Surrogate-model predictions

[ML-predicted HSE06] HfO2 (Pca21), Re on the Hf sublattice as a nearest neighbour of a single Na interstitial (remark: shallow levels aren't counted): ε(+2/+1) referenced to the valence band edge = 3.74 eV
[ML-predicted HSE06] Hf0.5Zr0.5O2 in hafnia's polar orthorhombic form, with Hf and Zr in alternate (001) planes, complex of a P_Zr substitution and a Si atom occupying a Hf site: binding energy when E_F lies at mid-gap = 0.91 eV
[ML-estimated HSE06] zinc-blende ZnSe, H_i defect and the F_Se substitutional defect on neighbouring sites: binding energy (positive if they attract) (Fermi level at mid-gap) = 0.65 eV
[ML-predicted HSE06] InGaZnO4 (P2/m), Mn replacing an In atom next to a Si atom occupying an In site, an ordered alloy (remark: shallow levels aren't counted): depth of the +3/+2 level below the CBM = 2.91 eV
[estimated HSE06] CaF2 (Fm-3m), substitutional beryllium on the calcium sublattice paired with a calcium atom occupying a fluorine site (remark: shallow levels aren't counted): E_C − ε(+1/-1) = 2.92 eV
[ML-estimated HSE06] argutite (GeO2), Si replacing a Ge atom paired with Zn in place of one Ge atom (remark: shallow levels aren't counted): ε(-1/-2) referenced to the valence band edge = 1.33 eV
[estimated r2SCAN] BAs (F-43m), vanadium migration by the interstitial mechanism, zinc-blende, charge +1: migration barrier = 2.36 eV
[ML-HSE06] WSe2, diffusing Pd interstitials in charge state +2, bulk 2H: activation energy for migration = 1.12 eV
[ML-predicted HSE06] tetragonal SnO, H_i interstitial beside interstitial copper: neutral binding energy = -0.04 eV
[ML-estimated HSE06] zinc-blende ZnS (F-43m), Ca on Zn's site next to a vacancy of S: binding energy for E_F pinned at the conduction band's bottom = 0.72 eV
[surrogate HSE06] bixbyite In2O3 (Ia-3), nearest-neighbour configuration of a vacancy left by a missing O atom and substitutional Mo on the In site: binding energy (positive if they attract) (Fermi level at the conduction band's bottom) = 0.37 eV
[estimated HSE06] C, Cr atom at an interstitial site in the +1 charge state, diamond-cubic: rate-limiting migration barrier = 2.08 eV